Surrogate-model predictions

Compound, Theory, Work of separation [J m⁻²]
orthorhombic Bi₂GeO₅(100) on top of cubic Si(110), ML-predicted r2SCAN+rVV10, 2.24